{"compound": "LaCo2Pd", "space_group": "R3m", "method": "ML-r²SCAN", "ΔE_f [eV/atom]": -0.22}
{"compound": "non-crystalline W0.42Ca0.32Hf0.26O2.1", "method": "ML-r²SCAN with HSE06's shift", "remark": "a learned potential made the glass; this method failed a lab check", "predicted Tauc-plot optical bandgap [eV]": 4.45}
{"compound": "Cs2Se3(010) on a Cu(100) substrate, lattice match 3", "method": "ML-r²SCAN+rVV10", "remark": "this method failed a lab check", "work of interfacial separation [J/m²]": 0.88}
{"compound": "Rb3Ga2P2", "space_group": "R-3m", "system": "(10-14) surface", "method": "ML-r²SCAN+rVV10", "vacuum work function [eV]": 2.27}